About these data: all values are estimated by a machine-learned model of the named method and are neither calculated nor measured. Some random noise has been added.

System: an interstitial lithium atom at the interface of Si(001) with an overlayer of V₂C (remark: an idealized interface); functional: surrogate DFT-r2SCAN; segregation energy per dopant atom: -0.7 eV.
For an interface between a-Ga₂O₃ and Ge(001) containing an interstitial lithium atom (remark: an idealized interface; a learned potential made the glass), we find the surrogate DFT-r2SCAN interfacial segregation energy (energy at the preferred interface site, taking the semiconductor interior as zero) to be -3.1 eV.
The table lists the surrogate DFT-r2SCAN dopant segregation energy for indium on the Ge sublattice sitting between the TiN (rock salt) film and the Ge(110) surface (remark: an idealized interface) as -1.06 eV.
Using surrogate DFT-r2SCAN, we find that the minimum segregation energy (interface minus semiconductor interior, at the most favourable site) for an interstitial zirconium atom sitting between the Rh₂Si film and the Si(110) surface (remark: an idealized interface) is -2.18 eV.
Surrogate DFT-r2SCAN predicts the interfacial segregation energy (energy at the preferred interface site, taking the semiconductor interior as zero) for the tin-on-Ge substitution at the interface that Ge(111) forms with Mo (remark: an idealized interface) to be -0.3 eV.
Next is the B_Si substitutional defect at the junction of PdTe and SiGe(001) (remark: an idealized interface), where surrogate DFT-r2SCAN puts the segregation energy (final minus initial energy as the dopant leaves the semiconductor interior for the best interface site) at about 0.2 eV.
